We used a machine-learned model to estimate what the named method would give for every value below; these are not calculations or measurements. Some random noise has been added.

The estimated r2SCAN data give the relaxed work of separation (impurity left on the energetically preferred surface) for the Ir(001)/B-type pentoxide-type Ta2O5(110) boundary decorated with Mn at a coverage of 0.70 ML (remark: not checked against measurements) as 2.1 J/m2.
[estimated HSE06] The pair dissociation energy (energy needed to split the neutral pair into isolated neutral defects) for interstitial Mo and a single Mo interstitial in adjacent positions in the monoclinic ZrO2 lattice is 0.3 eV.
Here the pair stabilization energy (energy saved by combining two neutral defects into a neutral complex) for substitutional Cl on the Ge site in the first coordination shell of the Li-on-Ge substitution in Ge (Fd-3m) is given by estimated HSE06 as 2.4 eV.
This section concerns Cu(001) bonded to SiC(11-20) (4H structure) with an amount of S equivalent to 0.44 ML in between (remark: this method failed its lab check), whose work of separation in estimated r2SCAN+rVV10 is 1.3 J/m².
Note on Li at an interstitial site at the interface between Hf3Ge2 and Si(001) (remark: an idealized interface): interface segregation energy with estimated r2SCAN is -0.1 eV.
This section concerns the Ni2Si (Co2Si type)/Ge(110) interface with substitutional In (remark: an idealized interface), whose interface segregation energy (lowest-energy interface site minus semiconductor bulk site) in estimated r2SCAN is about -0.91 eV.
Here the interfacial segregation energy (energy at the preferred interface site, taking the semiconductor interior as zero) for an extra F atom between lattice sites in the interfacial region of Nb3Pt/Si(001) (remark: an idealized interface) is given by estimated r2SCAN as -1.44 eV.
The short answer is that the estimated r2SCAN interfacial work of separation (both surfaces relaxed, impurity retained by the one that binds it more strongly) for Mo(110) on orthorhombic perovskite-type LaScO3(001) with S at 1/4 monolayer coverage between them (remark: not checked against measurements) is about 0.7 J/m2.
At the estimated HSE06 level, the total binding energy (energy released on assembling the neutral cluster from isolated neutral defects) for a cluster of two Ga and one Be substituted next to a vacancy in germanium is about 1.8 eV.
Estimated r2SCAN bulk-to-interface transfer energy (dopant energy at the best interface site minus that in the semiconductor) for the Sn-on-Si substitution located at the Si(111)/CaGe2 boundary (remark: an idealized interface): about -0.2 eV.
Result for the interface between Au(111) and SnO2(101) (rutile structure) containing 3.7e14 atoms/cm² of C (remark: this method failed a lab check: a work of adhesion's change between two substrates), estimated r2SCAN+rVV10 level, work of separation after relaxation: 0.41 J/m².
Modelling the LuSi (CrB type)/SiGe(001) interface with the In-on-Si substitution (remark: an idealized interface) with estimated r2SCAN, one finds that the interfacial dopant segregation energy is about -1.3 eV.
